Estimated by a model fitted to DFT

Crystal; Theory; Remark; Work of separation [J/m²]
I4/mmm MoSi2(001) on Fm-3m Al(110); estimated r²SCAN+rVV10; -; 2.41
P63/mmc Hf(10-11) on Pm-3m ThRh3(110); estimated r²SCAN+rVV10; -; 5.65
Ti3O(10-11) with a Ti2AlN(0001) overlayer; estimated r²SCAN+rVV10; -; 3.85
Fm-3m LaH2(111) on Fm-3m Cu(110); estimated r²SCAN+rVV10; -; 2.24
Rh(001) coating on NiGe(111) (MnP structure); estimated r²SCAN+rVV10; this method has passed no lab check, and failed one on pairs that react; 4.26
Pd2B(101) with a MoN(11-20) overlayer; estimated r²SCAN+rVV10; -; 3.5
ThOTe(001) with a RuSi(100) overlayer; estimated r²SCAN+rVV10; -; 0.87
ZnSnSb2(110) with a CdZnTe2(112) [zincblende (110)] overlayer; estimated r²SCAN+rVV10; -; 1.01
TbHg(111) with a RuB2(100) overlayer; estimated r²SCAN+rVV10; -; 3.23
Cmc21 BaZnF4(010) on R-3m KErS2(10-14); estimated r²SCAN+rVV10; -; 0.63
Nb3Al2C(100) with a LuIr2(100) overlayer; estimated r²SCAN+rVV10; -; 4.53
ZnAl2Te4(100) with a TiAlN2(001) [rock salt (100)] overlayer; estimated r²SCAN+rVV10; this method failed a lab check: work of separation; 0.67
GaF3(01-12) with a Pt2Si(101) overlayer; estimated r²SCAN+rVV10; this method failed a lab check: work of separation; 0.47
PtCoO2(11-20) with a Sc2C(0001) overlayer; estimated r²SCAN+rVV10; -; 4.32
Sb(0001) on Ni2B(112) (CuAl2 structure); estimated r²SCAN+rVV10; this method has passed no lab check, and failed one on pairs that react; 1.95
Im-3m Mo(100) on Pm-3m VIr3(111); estimated r²SCAN+rVV10; -; 5.2